Rough figures, taken from calculations and perturbed at random.

With the approximate r²SCAN functional, the barrier to migration in the [0 0 1] direction for S migration by the interstitial mechanism in HfSiO4 (I41/amd, zircon-type, charge -2) (remark: In r2SCAN a form with the displaced host atom further from the guest, or the host further rearranged, lies up to 0.7 eV below the lowest compact form) works out to 0.18 eV.
For Hf migration by the interstitial mechanism in ZnTe (F-43m, zinc-blende, charge +2), we find the approximate HSE06 migration barrier for 3D percolation to be about 1.07 eV.
With approximate r²SCAN, the E_mig within the (0 0 1) plane for Coᵢ diffusion in bulk 2H-MoS₂ (P6₃/mmc, #194, charge state 0, unpaired electrons: 1) is about 1.03 eV.
For the migration barrier for 3D percolation of Hᵢ diffusion in SeZn (charge state +1), approximate HSE06 yields 0.77 eV.
Property: migration barrier for 3D percolation; system: Ta-vacancy-assisted migration of Ta-site Mo in bcc Ta (Im3̄m, #229); approximate r²SCAN value: 1.1 eV.
According to approximate HSE06, the E_mig within the (0 0 1) plane for Agᵢ diffusion in bulk 2H-Se₂W (P6₃/mmc, #194, charge state +1) equals 0.47 eV.
For the E_mig within the (0 0 1) plane of Mnᵢ diffusion in rhombohedral LiO₃Ta (R3c, #161, charge state +3, unpaired electrons: 4), approximate r²SCAN yields 1.6 eV.
The approximate r²SCAN migration barrier for 3D percolation for Oᵢ diffusion in NTi is 0.92 eV.
Note on Ge migration by the vacancy mechanism in NiSi2 (Fm-3m, fluorite-type, on Si's site, paired with a vacancy of Si): migration barrier for 3D percolation with approximate r²SCAN is 1.5 eV.
For a system consisting of As-vacancy-assisted migration of As-site Te in AsGa (charge state -2), the approximate r²SCAN migration barrier for 3D percolation is 3.59 eV.
Based on approximate HSE06, the migration barrier for 3D percolation for Siᵢ diffusion in zinc-blende SZn (F4̄3m, #216, charge state 0) (remark: At the highest saddle the closed shell isn't the lowest electronic state) is estimated at 0.8 eV.
With exchange and correlation described by approximate r²SCAN, the E_mig within the (0 0 1) plane for As-vacancy-assisted migration of As-site P in ordered zinc-blende In₀.₅Ga₀.₅As (P4̄m2, #115, charge state +1) is 2.6 eV.
The value we adopt for the approximate HSE06 barrier to migration in the [0 1 0] direction of Al-vacancy-assisted migration of Al-site Ca in θ-Al₂O₃ (C2/m, #12, charge state -4) (remark: r2SCAN's barrier changed by +0.33 eV from the smaller supercell to the larger, so it may not be converged in the cell's size) is 3.2 eV.
The migration barrier for 3D percolation for Bᵢ diffusion in bcc Ta (Im3̄m, #229), according to approximate r²SCAN, is about 0.86 eV.
For a system consisting of Mnᵢ diffusion in bulk 2H-S₂W (P6₃/mmc, #194, charge state +2, unpaired electrons: 5), the approximate HSE06 E_mig within the (0 0 1) plane is 0.56 eV.
